ML estimates.

We ran ML-r2SCAN with hybrid band edges on the amorphous Al₀.₅Ta₀.₅O₁.₂₂N₀.₅₂/GaN interface (remark: a learned potential made the glass; this method failed a lab check) and found that its conduction-band edge of Al₀.₅Ta₀.₅O₁.₂₂N₀.₅₂ above that of GaN is 1.10 eV.